Surrogate-model predictions

With ML-r2SCAN+rVV10, we obtain for Pm-3m LaCd(100) on I4/mmm Ba2ZrS4(001) (remark: this method failed a lab check: work of separation) an ideal work of separation of 1.1 J/m^2.